Properties predicted by machine learning (not simulated directly)

[ML-r2SCAN meta-GGA] rhombohedral cadmium gallate (space group R-3): low-frequency dielectric constant = 8.1
[ML-HSE06 with spin–orbit coupling] In0.1875Ga0.8125As0.6875Sb0.3125/In0.25Al0.75As on InP(110) (remark: this method failed a lab check): electron barrier from the first layer into the second layer = 0.54 eV
[ML-r2SCAN+rVV10] bilayer CuAlP2Se6 (remark: this method failed a lab check): interlayer separation energy = 0.270 J/m^2
[ML-r2SCAN meta-GGA] rhombohedral Ni13OsS14 (space group R-3), (3-1-24) slab: ΔE_H* (r2SCAN) = -0.42 eV
[ML-r2SCAN+rVV10] triclinic WMoTeSeS2 (space group P1): incompressibility = 50.1 GPa
[ML-r2SCAN+rVV10] bilayer HfZrS6 (remark: this method failed a lab check): interlayer separation energy = 0.325 J/m^2
[ML-r2SCAN meta-GGA] monoclinic EuY2F8 (space group C2/m): CBM effective mass = 0.84 m_0
[ML-r2SCAN meta-GGA] Cs2In2Bi2O (space group C2/m), neutral O vacancy, O-rich: ΔEf = 3.54 eV
[ML-r2SCAN meta-GGA] monoclinic Na2BeSiO4 (space group P2_1/c) (remark: without LO-TO splitting): top zone-centre optical mode = 1067 cm^-1
[ML-HSE06 hybrid DFT] monoclinic Ta2Hg4GeAu2S10 (space group C2/c), (10-1) slab, from the bulk band edges: ionization potential = 6.09 eV
[ML-HSE06 hybrid DFT] SnTa2O6 (space group Cm), O vacancy (remark: further charges may be stable): E(+/0) - E_VBM = 2.36 eV
[ML-GGA-PBEsol] orthorhombic Mg14Fe7Ni3Ge15 (space group Imm2): ρ(300 K) = 105 micro-ohm cm
[ML-r2SCAN+rVV10] monoclinic VO(NO3)3 (space group P2_1/c): incompressibility = 13.6 GPa
[ML-r2SCAN meta-GGA] trigonal MgBe3S4 (space group P3m1), temperature: 300: lattice contribution to the thermal conductivity at 300 K (directional average, single isotope per element, r2SCAN + BTE) = 29.0 W m-1 K-1
[ML-r2SCAN with hybrid band edges] amorphous La0.9Ta0.1O1.6 on 4H-SiC (remark: a learned potential made the glass; this method failed a lab check): electron injection barrier = 0.24 eV
[ML-r2SCAN meta-GGA] non-crystalline As33Te18Se49 (at.%) (remark: a learned potential made the glass): static dielectric constant = 14.8
[ML-r2SCAN meta-GGA] monoclinic Rb9La3As4Ir2O18 (space group C2/m): hole mass = 11.6 m_0
[ML-r2SCAN+rVV10 with HSE06 band edges] tetragonal Cd2SeTe (space group P-4m2), Se self-interstitial (remark: further charges may be stable): E(+/0) - E_VBM = 0.20 eV
[ML-r2SCAN meta-GGA] tetragonal MgPAs2 (space group I4_1/amd): shear modulus = 31.4 GPa
[ML-r2SCAN meta-GGA] crystalline Mo3WN4 on amorphous SiO2 (remark: a learned potential made the glass; this method failed a lab check): metal gate effective work function = 4.17 eV
[ML-r2SCAN+U] monoclinic RbCr5O8 (space group C2/m), (11-1) slab, from the bulk band edges: ionization potential = 4.21 eV
[ML-r2SCAN+rVV10] Ag(111) bonded to ZnTiO3(10−14) (remark: this method failed a lab check): work of separation (WoS) = 0.77 J/m^2
[ML-r2SCAN meta-GGA] orthorhombic Ca3Se2S (space group Pnma): electronic part of the relative permittivity at the r²SCAN level = 4.95
[ML-r2SCAN+rVV10 with HSE06 band edges] Fd-3m CoCr2O4(100)/Pnnm RuP2(101) heterointerface: hole barrier from the film into the substrate = -1.23 eV
[ML-r2SCAN with HSE06's shift] non-crystalline Al0.62B0.27La0.11O0.782N0.479 (remark: a learned potential made the glass; this method failed a lab check): predicted Tauc gap = 4.87 eV
[ML-r2SCAN with HSE06's shift] non-crystalline (HfO2)0.71(TiO2)0.215(La2O3)0.075 (remark: a learned potential made the glass; this method failed a lab check): predicted Tauc gap = 4.43 eV
[ML-r2SCAN meta-GGA] orthorhombic Zn2ScTi2TaO10 (space group Pbcm): predicted Eg = 2.97 eV
[ML-r2SCAN meta-GGA] CsLi4NbO5 (space group P-1) (remark: without LO-TO splitting): top zone-centre optical mode = 795 cm^-1
[ML-HSE06 hybrid DFT] triclinic SrV2Fe2Sb2O14 (space group P-1): ε_inf = 3.77
[ML-r2SCAN+rVV10] Sc4As2S3 (space group Immm): shear modulus = 52 GPa
[an ML model of a dielectric-dependent hybrid with spin–orbit coupling] β-Al0.75Ga1.25O3/β-Al0.75In0.25GaO3 heterojunction on a (−201) β-Al1.25In0.5Ga0.25O3 substrate (remark: this method failed a lab check): hole barrier from the first layer into the second layer = -0.13 eV
[ML-r2SCAN+rVV10] Ir(111) contact to single-layer SnO: unrelaxed work of separation W_sep = 2.23 J/m^2